These calculated values have been blurred a little, so none is exact

approximate HSE06 predicts that Al replacing a Ga atom paired with Zn replacing a Ga atom in wurtzite GaN has a binding energy (positive if they attract) (between neutral defects) of -0.11 eV. approximate HSE06 predicts that a complex of a F_O substitution and Mg in place of one Hf atom in o-HfO2 in Pca21 (remark: the host may rearrange around F_O–Mg_Hf(+2); a lower state of F_O–Mg_Hf(+2) may be missing; the host may rearrange around Mg_Hf(+1)) has an energy released by the reaction F_O(+1) + Mg_Hf(+1) → F_O–Mg_Hf(+2) of 0.2 eV. approximate HSE06 gives Sn on the Zn site beside substitutional Ga on the Zn sublattice in wurtzite ZnO a binding energy (positive if they attract) (Fermi level at the valence band's top) of -0.47 eV. approximate HSE06 gives the Sr_Hf substitutional defect and the Ti-on-Hf substitution on neighbouring sites in HfZrO4 in Pc (an ordered alloy) (remark: the host may rearrange around Sr_Hf–Ti_Hf(+1); a lower state of Sr_Hf–Ti_Hf(+1) may be missing; the host may rearrange around Sr_Hf(+1)) a binding energy for Sr_Hf(+1) + Ti_Hf(0) → Sr_Hf–Ti_Hf(+1) of 0.95 eV.